Machine-learning estimates, not calculations

compound & system & theory & remark & thermodynamic charge transition level (+1/0) from the valence band [eV] \\
\hline
m-HfO2 & Ba on Hf's site next to interstitial O & ML-HSE06 & shallow levels aren't counted & 0.84 \\